## LiGaO2(010)–Na(110) interface
ML-r²SCAN+rVV10 with HSE06 band edges results
electron Schottky barrier: 0.81 eV

## NaCl(001)–Cd(0001) interface
ML-r²SCAN+rVV10 with HSE06 band edges results
electron Schottky barrier: 2.77 eV

## Au(001) on Nb2O5(111) (B-type pentoxide structure)
ML-r²SCAN+rVV10 with HSE06 band edges results
electron Schottky barrier: 0.85 eV

## InTaO4(010)–TiN(001) interface
ML-r²SCAN+rVV10 with HSE06 band edges results
electron Schottky barrier: 1.12 eV